Machine-learning estimates, not calculations

Sb migration by the interstitial mechanism in BAs [F-43m] (zinc-blende, charge +1) was studied in ML-r2SCAN, where its migration barrier equals 1.77 eV.
Within ML-predicted HSE06, a nearest-neighbor pair of a F_i interstitial and Se in place of one Si atom in diamond cubic Si is found to have a binding energy with the Fermi level at mid-gap of 1.16 eV.